- melt-quenched amorphous Sb8Se36Te56: ML-r2SCAN with HSE06's shift (remark: a learned potential made the glass; this method failed a lab check) predicted Eg (Tauc) 0.63 eV
- melt-quenched amorphous Al0.3Hf0.29La0.24Zr0.17O1.73: ML-r2SCAN with HSE06's shift (remark: a learned potential made the glass; this method failed a lab check) predicted Eg (Tauc) 5.51 eV
- melt-quenched amorphous Lu0.86La0.14OxNy (N/(N+O) = 0.31): ML-r2SCAN with HSE06's shift (remark: a learned potential made the glass; this method failed a lab check) predicted Eg (Tauc) 3.25 eV
- melt-quenched amorphous Al0.66Hf0.34OxNy (N/(N+O) = 0.24): ML-r2SCAN with HSE06's shift (remark: a learned potential made the glass; this method failed a lab check) predicted Eg (Tauc) 4.38 eV
- amorphous Te51La27Bi12W10 oxide: ML-r2SCAN with HSE06's shift (remark: a learned potential made the glass; this method failed a lab check) predicted Eg (Tauc) 3.74 eV
- melt-quenched amorphous Al0.83W0.11Ta0.06O1.725: ML-r2SCAN with HSE06's shift (remark: a learned potential made the glass; this method failed a lab check) predicted Eg (Tauc) 4.43 eV
- melt-quenched amorphous As6Ge18S18Se58: ML-r2SCAN with HSE06's shift (remark: a learned potential made the glass; this method failed a lab check) predicted Eg (Tauc) 1.88 eV
- melt-quenched amorphous Hf0.77B0.23OxNy (N/(N+O) = 0.5): ML-r2SCAN with HSE06's shift (remark: a learned potential made the glass; this method failed a lab check) predicted Eg (Tauc) 3.41 eV